Approximate values: calculated results with some random noise added.

When orthorhombic InPO₄(011) covered by tetragonal SrWO₄(001) is treated with approximate r²SCAN+rVV10, the interface separation energy is about 1.49 J/m2.
The approximate r²SCAN (VASP, relaxed, force limit: 0.01) functional places the change in electron Schottky barrier height for Ga for Si in plane 2 (site 4, with 1 Ti and 4 Si as neighbours) at a contact of amorphous Ti0.50Si0.50 on Si, sample 19 at about 0.30 eV.
The approximate r²SCAN+rVV10 with HSE06 band edges number for the barrier height for holes going from HfS₂ to SnO of SnO on HfS2 (remark: this method failed a lab check: barrier for holes) is -1.0 eV.
System: Sn on Hf's site next to W on Hf's site in monoclinic HfO2 (P21/c); functional: approximate HSE06; complex binding energy for neutral defects (positive means attraction): about -0.11 eV.
